Neural-network predictions for known or invented materials (not simulated directly)

| Formula | Space group | Case | Functional | Remark | (+1/0) donor level above the valence band [eV] |
|---|---|---|---|---|---|
| RaGa2SiS6 | P1 | Si-on-Ra antisite (SiRa) | ML-DD-RSH-CAM | further charges may be stable | 1.57 |
| PtZrO4 (platinum zirconium oxide) | Cmmm | Y-on-Pt substitution (YPt) | ML-r2SCAN with HSE06 band edges | further charges may be stable | 0.04 |
| Zn6CdTe3Se4 | Cc | Se-on-Cd antisite (SeCd) | ML-HSE06 hybrid DFT | further charges may be stable | 0.37 |
| C6H16N6O6 | P21/c | Cl on O's site | ML-HSE06 hybrid DFT | further charges may be stable | 2.40 |
| SrMgSi2O6 | R3 | Si vacancy | ML-r2SCAN with HSE06 band edges | further charges may be stable | 1.44 |
| magnesium metagermanate (MgGeO3) | Pnma | native Mg interstitial (Mg_i) | ML-HSE06 hybrid DFT | further charges may be stable | 4.70 |
| Rb2SeBr6 | P4/mnc | native Br interstitial (Br_i) | ML-HSE06 hybrid DFT | further charges may be stable | 1.62 |
| Sr6CaZr(BO3)6 | R-3 | Nd-on-Ca substitution (NdCa) | ML-HSE06 hybrid DFT | further charges may be stable; 4f levels left out | 4.82 |